Rough figures, taken from calculations and perturbed at random.

According to approximate HSE, the energy of the highest saddle point for an impurity jump for Ge migration by the vacancy mechanism in SiC (F-43m, 3C, on Si's site, paired with a vacancy of Si, charge -1, unpaired electrons: 3) (remark: If the spin changes on the way, to 1 unpaired electrons, the barrier in r2SCAN could be as low as 3.52 eV; If the spin changes on the way, to 1 unpaired electrons, the barrier in HSE06 could be as low as 3.47 eV) equals about 3.36 eV.
According to approximate HSE, the energy of the highest saddle point for an impurity jump for vacancy-mediated chlorine diffusion on the oxygen sublattice in rutile titanium(IV) oxide (P4_2/mnm, charge state +3) equals about 0.63 eV.
What does approximate r²SCAN give for the energy of the highest saddle point for an impurity jump of vacancy-mediated palladium diffusion on the gold sublattice in fcc gold (Fm-3m)? 0.6 eV.
Our approximate r²SCAN estimate of the energy of the highest saddle point for an impurity jump for vacancy-mediated nickel diffusion on the tantalum sublattice in bcc elemental tantalum (Im-3m) is 1.77 eV.
Question: For vacancy-mediated magnesium diffusion on the hafnium sublattice in monoclinic hafnium(IV) oxide (P2_1/c, charge state -6) (remark: The guest and the vacancy have formal charges of one sign, so they may repel, and be kept together only by the definition), what is the energy of the highest saddle point for an impurity jump in approximate r²SCAN? Answer: about 1.59 eV.
For vacancy-mediated platinum diffusion on the cobalt sublattice in hcp cobalt metal (P6_3/mmc), we find the approximate r²SCAN energy of the highest saddle point for an impurity jump to be about 0.8 eV.
Property: energy of the highest saddle point for an impurity jump; system: vacancy-mediated nitrogen diffusion on the oxygen sublattice in garnet Y3Al5O12 (Ia-3d, charge state +1); approximate HSE value: about 1.4 eV.
We report the approximate r²SCAN energy of the highest saddle point for an impurity jump for Si migration by the vacancy mechanism in Ru (P63/mmc, hcp, on Ru's site, paired with a vacancy of Ru) as 0.7 eV.
Result for vacancy-mediated chlorine diffusion on the oxygen sublattice in rutile tin(IV) oxide (P4_2/mnm, charge state +3), approximate r²SCAN level, energy of the highest saddle point for an impurity jump: about 1.29 eV.
For a system consisting of vacancy-mediated calcium diffusion on the zinc sublattice in zincblende zinc telluride (F-43m, charge state -2), the approximate HSE energy of the highest saddle point for an impurity jump is 0.4 eV.
For the energy of the highest saddle point for an impurity jump of Cu migration by the vacancy mechanism in W (Im-3m, bcc, on W's site, paired with a vacancy of W), approximate r²SCAN yields 0.31 eV.
Estimated energy of the highest saddle point for an impurity jump for vacancy-mediated magnesium diffusion on the yttrium sublattice in bixbyite yttrium sesquioxide (Ia-3, charge state -4) (remark: The guest and the vacancy have formal charges of one sign, so they may repel, and be kept together only by the definition) (approximate r²SCAN): 1.4 eV.
Turning to vacancy-mediated yttrium diffusion on the tin sublattice in rutile tin(IV) oxide (P4_2/mnm, charge state -5) (remark: r2SCAN's barrier changed by -0.40 eV from the smaller supercell to the larger, so it may not be converged in the cell's size; The guest and the vacancy have formal charges of one sign, so they may repel, and be kept together only by the definition), the approximate r²SCAN energy of the highest saddle point for an impurity jump amounts to 2.1 eV.
